Estimates, from a fitted model

# ML-estimated fundamental gap [electronvolts]; ML-estimated formation enthalpy per atom [eV/at.]; ML-estimated electronic dielectric constant
TeMo3Se7F6 is 1.52, -1.21, 6.1
B4S2FAs0.02P1.98Cl is 2.92, -0.75, 4.8
Li2GePbSe4 is 1.67, -0.79, 8
CsRhS2 is 1.42, -0.88, 7.1
K1.75Rb0.25Cd2Te3 is 2.08, -0.83, 5.8
LiAlTe3O8 is 4.24, -1.75, 4.0
NaGaGe0.75Sn2.25Se8 is 1.92, -0.59, 6.5
Al0.05Ir0.95SbTi is 1.78, -0.82, 15
Cs2Si3(SbS5)2 is 2.73, -0.86, 5.1
Hf0.3Se3Sn0.7 is 1.14, -0.58, 10
Mg3Ga3N5 is 3.25, -0.83, 4.7
Al0.1Ga1.9O3 is 5.06, -2.32, 3.5
GaAs0.61Sb0.39 is 0.81, -0.32, 13
calcium erbium sulfide is 2.92, -2.37, 5.5
Si(NCO)2 is 4.99, -0.90, 2.4
Ba2Ag0.9Te0.1Si3 is 0.40, -0.56, 13
Bi0.75Nd0.25VO4 is 2.62, -2.24, 5.1
Cs2Ba3(As2O7)2 is 4.72, -2.26, 2.8
ZnTb2(AsS3)2 is 2.08, -1.27, 6.7
Cd0.2Ga0.92Sb0.8Te0.08 is 0.65, -0.20, 14
Mg2VN3 is 2.48, -1.06, 5.7
La(FeS)2 is 0.40, -1.18, 11
Ba3ZnGeB2O9 is 4.54, -2.80, 3.3
Cs2KCuAs6 is 1.04, -0.43, 7.9
Cs1.92Rb0.08CdGe3Se8 is 2.28, -0.72, 5.2
Gd0.28Al0.72H3 is 4.11, -0.20, 4.1
RbBaCl3 is 7.57, -2.66, 2.5
P312 SrTi0.7Zr0.3TeO6 is 3.38, -2.53, 3.6
Hf0.83GeTe3.8O0.2 is 0.56, -0.58, 13
PrCdBi2I3O10 is 2.81, -1.29, 4.8
P63mc Cd0.95SHg0.05 is 2.26, -0.75, 5.3
BaCdGeS4 is 3.31, -1.20, 4.9